AlN/Cd0.25Zn0.75O on GaN(10−10) / ML-HSE06 + SOC (remark: this method failed a lab check) / hole barrier from the first layer into the second -0.7 eV
Ba<sub>4</sub>Li<sub>3</sub>In<sub>8</sub>Pt<sub>3</sub>(01-12) surface (R-3c, no. 167) / ML-DFT (PBEsol) / work function 2.9 eV